According to ML-r²SCAN and HSE06, LaLu2(SO4)4 (C2/m) has a static k value of 9.

According to ML-r²SCAN and r²SCAN+rVV10, CsCuS₆ (P1̄, triclinic) has a static k value of 7.

At the ML-r²SCAN and r²SCAN+rVV10 level, BeZnO₂ (P3m1, trigonal) shows a static k value of 8.

According to ML-r²SCAN and r²SCAN+rVV10, Ba₄HfSe₆ (R3̄c, rhombohedral) has a static k value of 16.

According to ML-r²SCAN and r²SCAN+rVV10, Mo3B2S9 (P-62m) has a static k value of 9.

At the ML-r²SCAN+U, with HSE06's ε∞ level, Fr₂PuO₂Cl₄ (R3m, rhombohedral) shows a static k value of 5.9.

According to ML-r²SCAN and r²SCAN+rVV10, Ba₂InVO₆ (P4mm, tetragonal) has a static k value of 35.

At the ML-r²SCAN and r²SCAN+rVV10 level, In₂TeSe₂ (I4₁md, tetragonal) shows a static k value of 9.

According to ML-PBEsol, Gd₂Hf₂O₇ (Fd3̄m, cubic) has a static k value of 38.

According to ML-r2SCAN, CsMg2Zn2P3 (Pmmm) has a static k value of 15.

At the ML-r²SCAN+rVV10, with HSE06's ε∞ level, Sn₂(PO₄)Cl (P4̄, tetragonal) shows a static k value of 21.

At the ML-r2SCAN level, La₆MgGa₂Te₁₃ (Cmc2₁, orthorhombic) shows a static k value of 18.